Estimates for ideal, clean interfaces

Co2MnGa (111) (Fm-3m)/GaAs (111)A (F-43m) junction / surrogate r²SCAN+rVV10 (remark: this method failed a lab check: work of separation) / work of separation (WoS): 2.77 J m⁻²
Pnma Ca3SiO(001) on F-43m ScPtSb(110) / surrogate r²SCAN+rVV10 / work of separation (WoS): 1.52 J m⁻²
Pt3Si (10-1) (C2/m)/CuS2 (110) (Pa-3) junction / surrogate r²SCAN+rVV10 / work of separation (WoS): 1.67 J m⁻²
NbP (001) (I4_1md)/CsAu (110) (Pm-3m) junction / surrogate r²SCAN+rVV10 (remark: this method failed a lab check: work of separation) / work of separation (WoS): 1.41 J m⁻²
YSi2 (10-10) (P6/mmm)/Pt (110) (Fm-3m) junction / surrogate r²SCAN+rVV10 / work of separation (WoS): 4.71 J m⁻²
Sc2C (10-10) (P-3m1)/NdTe (100) (Fm-3m) junction / surrogate r²SCAN+rVV10 / work of separation (WoS): 1.26 J m⁻²
BaAg2 (011) (Imma)/Mo2N (101) (I4_1/amd) junction / surrogate r²SCAN+rVV10 / work of separation (WoS): 2.07 J m⁻²
Cmcm NiB(111) on P63/mmc Mg(0001) / surrogate r²SCAN+rVV10 / work of separation (WoS): 2.1 J m⁻²